Calculated results with some random noise added

compound, space group, system, theory, remark, result
zinc-blende Si0.5Ge0.5, -, "B–vacancy defect pair (B(Si)–V(Si)), an ordered alloy", approximate HSE06, B_Si–v_Si can rearrange into a lower defect, trap level E_t − E_v (1-/0) 0.21 eV
beta-gallium(III) oxide, C2/m, Ca–Li defect pair (Ca(Ga)–Li(Ga)), approximate HSE06, -, trap level E_t − E_v (3-/2-) 2.34 eV
cubic yttria, Ia-3, Ca–vacancy defect pair (Ca(Y)–V(Y)), approximate HSE06, the host may rearrange around Ca_Y–v_Y(+1); the host may rearrange around Ca_Y–v_Y(0), trap level E_t − E_v (0/1+) 0.52 eV
theta-aluminum oxide, -, F–vacancy defect pair (F(O)–V(O)), approximate HSE06, -, trap level E_t − E_v (0/1+) 5.46 eV
α-gallium nitride, -, B–vacancy defect pair (B(Ga)–V(Ga)), approximate HSE06, B_Ga–v_Ga can rearrange into a lower defect, trap level E_t − E_v (0/1+) 1.45 eV
alpha-quartz SiO2, P3221, N on O's site next to interstitial Cu, approximate HSE06, -, trap level E_t − E_v (0/1+) 2.54 eV
3C-silicon carbide, -, B-for-C substitution, approximate HSE06, -, trap level E_t − E_v (0/1+) 0.11 eV
zinc-blende ZnSe, -, Cl–In defect pair (Cl(Se)–In(Zn)), approximate HSE06, -, trap level E_t − E_v (0/2+) 0.89 eV
wurtzite AlN, P63mc, C on N's site next to C on N's site, approximate HSE06, -, trap level E_t − E_v (0/2+) 1.05 eV
orthorhombic HfO2 (hafnia), Pca2_1, C–Si defect pair (C(O)–Si(Hf)), approximate HSE06, the host may rearrange around C_O–Si_Hf(+6); C_O–Si_Hf(+6) may not be converged, trap level E_t − E_v (4+/6+) 1.78 eV
cubic indium phosphide, F-43m, Zn–vacancy defect pair (Zn(In)–V(In)), approximate HSE06, Zn_In–v_In(0) can rearrange into a lower defect; the host may rearrange around Zn_In–v_In(0); Zn_In–v_In can rearrange into a lower defect, trap level E_t − E_v (3-/0) 1.06 eV
zinc-blende GaAs, F-43m, Be on Ga's site next to Si on As's site, approximate HSE06, -, trap level E_t − E_v (2-/1-) 0.44 eV
CuAu-I ordered InGaAs2, P-4m2, "Zn on Ga's site next to a vacancy of As, an ordered alloy", approximate HSE06, -, trap level E_t − E_v (0/2+) 0.66 eV
2H-molybdenum disulphide, P6_3/mmc, N–vacancy defect pair (N(S)–V(S)), approximate HSE06, N_S–v_S(-2) has its parts in two layers; at or just beyond a band edge in HSE06, trap level E_t − E_v (2-/1-) 1.35 eV
rock-salt magnesium oxide, -, Na–vacancy defect pair (Na(Mg)–V(Mg)), approximate HSE06, -, trap level E_t − E_v (1-/0) 0.27 eV
monoclinic ordered Hf0.5Zr0.5O2, Pc, "La–Ta defect pair (La(Zr)–Ta(Hf)), an ordered alloy", approximate HSE06, -, trap level E_t − E_v (0/1+) 0.65 eV